Values estimated by a neural network for known or invented materials (not simulated directly)

[ML-r2SCAN] BiYCa2N (P4/mmm, tetragonal): Poisson ratio = 0.21
[ML-r2SCAN] La4BaIr (F-43m): Poisson ratio = 0.30
[ML-r2SCAN] MnAgSr4 (P4/mmm, tetragonal): Poisson ratio = 0.26
[ML-r2SCAN] Sn4Sr5 (P42/mnm, tetragonal): Poisson ratio = 0.23